Neural-network predictions for real and hypothetical materials (not first-principles results):

Y0.7Nb0.3O1.54N0.17 on top of GaN by ML-r2SCAN with hybrid band edges (remark: a learned potential made the glass; this method failed a lab check) -> conduction band offset (Y0.7Nb0.3O1.54N0.17 relative to GaN) 1.08 eV
Hf0.6Sc0.4O1.1Al0.47 on top of 4H-SiC by ML-r2SCAN with hybrid band edges (remark: a learned potential made the glass; this method failed a lab check) -> conduction band offset (Hf0.6Sc0.4O1.1Al0.47 relative to 4H-SiC) 0.43 eV
Ho2Sn2O7 on top of GaN by ML-r2SCAN with hybrid band edges (remark: a learned potential made the glass; this method failed a lab check; 4f levels left out) -> conduction band offset (Ho2Sn2O7 relative to GaN) -0.21 eV
Ti0.8Ga0.2O1.9 on top of GaN by ML-r2SCAN with hybrid band edges (remark: a learned potential made the glass; this method failed a lab check) -> conduction band offset (Ti0.8Ga0.2O1.9 relative to GaN) 0.80 eV
B2O3 on top of GaN by ML-r2SCAN with hybrid band edges (remark: a learned potential made the glass; this method failed a lab check) -> conduction band offset (B2O3 relative to GaN) 4.70 eV
Mg0.6Ti0.4O1.4 on top of 4H-SiC by ML-r2SCAN with hybrid band edges (remark: a learned potential made the glass; this method failed a lab check) -> conduction band offset (Mg0.6Ti0.4O1.4 relative to 4H-SiC) -0.03 eV
amorphous La0.9Sc0.1O1.09N0.27 on GaN by ML-r2SCAN with hybrid band edges (remark: a learned potential made the glass; this method failed a lab check) -> conduction band offset (La0.9Sc0.1O1.09N0.27 relative to GaN) 0.90 eV
SixSn1−xO2 (x = 0.6) on top of SiGe by ML-r2SCAN with hybrid band edges (remark: a learned potential made the glass; this method failed a lab check) -> conduction band offset (Si0.6Sn0.4O2 relative to SiGe) 0.76 eV